Ca3GaP3 [Pnma] | ML-DFT (r2SCAN) (remark: without LO-TO splitting) | highest Γ-point phonon frequency 342 cm-1
NH4FeCl3 [P1] | ML-r2SCAN+U+rVV10 (remark: without LO-TO splitting) | highest Γ-point phonon frequency 3664 cm-1
monoclinic KNa2Ni2O4 [P2_1/c] | ML-r2SCAN+U (remark: without LO-TO splitting) | highest Γ-point phonon frequency 708 cm-1
tetragonal ordered Ca0.5Sr0.5Te [P4/mmm] | ML-r2SCAN+rVV10 (remark: without LO-TO splitting) | highest Γ-point phonon frequency 165 cm-1
tetragonal NaMnAs [P4/nmm] | ML-r2SCAN+rVV10 (remark: without LO-TO splitting) | highest Γ-point phonon frequency 244 cm-1
triclinic TcFeGe [P-1] | ML-DFT (r2SCAN) (remark: without LO-TO splitting) | highest Γ-point phonon frequency 299 cm-1
monoclinic NaLiZrSeS2 [P2_1/m] | ML-DFT (r2SCAN) (remark: without LO-TO splitting) | highest Γ-point phonon frequency 386 cm-1
La2TbTiO6 [P21/c] | ML-r2SCAN+U (remark: without LO-TO splitting) | highest Γ-point phonon frequency 643 cm-1